crystal  symmetry  case  method  ionization energy [eV]
Ca4As2S  I4/mmm  (116)-oriented surface  ML-r2SCAN+rVV10  3.36
BiGa2S4  P4/nnc  (100)-oriented surface  ML-r2SCAN+rVV10  6.54